Approximate values: calculated results with some random noise added.

In the case of a Cl–Ga defect pair (Cl_{O}–Ga_{Zr}) in monoclinic zirconia, the metastable E(0/+) - E_VBM from approximate HSE06 hybrid DFT is about 0.59 eV.
For single-layer GeS in contact with Ta2Se, the rigid work of separation at the approximate r2SCAN+rVV10 level of theory is about 0.5 J m-2.
Going by approximate HSE06 hybrid DFT, the metastable E(−/0) - E_VBM for a Zn–vacancy defect pair (Zn_{Ga}–V_{O}) in IGZO (P2/m, no. 10, ordered mixed crystal) should be 3.1 eV.
If you need the work per unit area to separate the interface into two free surfaces for I4/mmm SrGa4(112) on C2/m Al2O3(100) (remark: this method failed a lab check: work of separation), approximate r2SCAN+rVV10 gives 0.41 J m-2.
Turning to a Σ3(111) grain boundary in Rh with P for its roomy atom and P for its tight atom, in a 2-fold cell, the approximate r2SCAN meta-GGA segregation energy per point defect amounts to -0.81 eV.
In the case of a Si–Ti defect pair (Si_{N}–Ti_{Si}) in beta-silicon nitride (P6_3/m, no. 176) (remark: some electrons of Si_N–Ti_Si(-3) may be the host's own), the E(3−/2−) - E_VBM from approximate r2SCAN meta-GGA is about 5.39 eV.
Method: approximate r2SCAN+rVV10 with HSE06 band edges; property: p-type Schottky barrier height; structure: the tetragonal MoO2(001)/bixbyite Lu2O3(100) interface (remark: this method failed a lab check: a barrier's change between two metals on one substrate); value: about 3.04 eV.
The approximate HSE06 + spin-orbit coupling functional places the band offset VBM(InAs0.9375Sb0.0625) − VBM(Al0.6875Ga0.3125Sb) for the InAs1−xSbx (x = 0.0625)–AlxGa1−xSb (x = 0.6875) heterointerface, pseudomorphic on GaSb(001) at about -0.32 eV.
In this work, the E(4−/3−) - E_VBM for a magnesium divacancy (V_{Mg}–V_{Mg}) in magnesium oxide (Fm-3m, no. 225) (remark: v_Mg–v_Mg(-4) may not be converged) at the approximate PBE0 level is about 2.53 eV.
For a system consisting of a N–vacancy defect pair (N_{B}–V_{B}) in hexagonal boron nitride (remark: v_B can rearrange into a lower defect), the approximate r2SCAN meta-GGA complex binding energy for (N_{B}–V_{B})^- from N_{B}^0 + V_{B}^- (energy released on pairing) is about 1.6 eV.
Evaluating the E_seg,min for the O impurity in Ag at T = 850 K with approximate r2SCAN meta-GGA gives -0.69 eV.
Question: For substitutional Se on Si site 1 (1 Ge and 3 Si neighbors) in layer 4 of the a-Ti0.33(Si,Ge)0.67/Si0.5Ge0.5 interface (sample 4), what is the impurity segregation energy from the bulk in approximate r2SCAN (VASP, relaxed, k points: 4)? Answer: -0.3 eV.
For a system consisting of an Al–P defect pair (Al_{C}–P_{C}) in cubic diamond (carbon), the approximate HSE06 hybrid DFT E_CBM - E(+/2+) is about 5.44 eV.
The approximate r2SCAN meta-GGA energy at the substitutional site in the second Si atomic layer relative to the main interface site for Pb in place of Ge or Si at the interface of Si0.75Ge0.25 on Si(001) (1.69×10¹⁴ per cm²) (remark: the alloy is an ordered stand-in) is about 0.03 eV.
